Predictions of a model fitted to DFT for materials that may not exist (not first-principles results).

[ML-DFT-r2SCAN] silver tantalum fluoride (Ag7TaF12) [R-3]: bulk modulus B = 37 GPa